Machine-learning estimates for known or invented materials (not first-principles results).

ML-r²SCAN+rVV10 gives amorphous Hf64Sc23Si13 oxide (remark: a learned potential made the glass) a Young's modulus of 135 GPa. ML-DFT (PBEsol) predicts that Zr2SiC in P63/mmc has a room-temperature resistivity of 21.8 μΩ·cm. ML-DFT (r2SCAN) gives the (31-1) Mo2Zn3O8 surface in C2/c an ionisation energy of 5.46 eV. ML-DD-r²SCANH with spin-orbit coupling gives KTa(GaO3)2 in R-3 a predicted energy gap of 7.18 eV. ML-r²SCAN+rVV10 gives a dilute Sn solute in Sb in R-3m a heat of solution ΔH_sol from the pure element of 0.05 eV. ML-r²SCAN with HSE06 band edges predicts that Ni3Ge on O-terminated diamond(001) (remark: this method failed a lab check) has an n-type barrier height of 3.16 eV. ML-DFT (r2SCAN) predicts that the (103) surface of Lu3Cu4Ge4 in Immm has an E_vac − E_F of 4.06 eV. ML-DFT (r2SCAN) gives Co5N in Cmmm an E_f of 0.11 eV/atom. ML-DFT (r2SCAN) gives a-AlZrTeSe (atomic ratio Al:Zr:Te:Se = 19:6:67:8) (remark: a learned potential made the glass) a dielectric constant κ (static) of 20.4. an ML model of an optimally tuned hybrid with spin-orbit coupling gives Sc6Br2ClF15 in P42/mnm a predicted energy gap of 7.09 eV. ML-r²SCAN+rVV10 gives monolayer Sb2Te3 in contact with Td-WTe2 an unrelaxed work of separation W_sep of 0.26 J m-2. ML-r²SCAN+rVV10 with HSE06 band edges predicts that MgO(100) covered by V3Si(100) (remark: this method failed a lab check) has an n-type barrier height of 2.61 eV.